Estimates for ideal, clean interfaces

ML-predicted r2SCAN+rVV10 gives P63/mmc AuSn(10-11) on R3m InSe(0001) (remark: this method failed a lab check: work of separation) a W_sep of 0.41 J/m^2.
ML-predicted r2SCAN+rVV10 predicts that R32 Ni3S2(01-12) on R-3m La2GeI2(0001) (remark: this method failed a lab check: work of separation) has a W_sep of 0.66 J/m^2.